Estimated by a model fitted to DFT

Crystal  Space group  System  Functional  E_bind for neutral defects (positive if bound) [eV]
diamond cubic Si  Fd-3m  Ag on Si's site next to interstitial vanadium (V, which isn't a vacancy)  estimated HSE06  2.04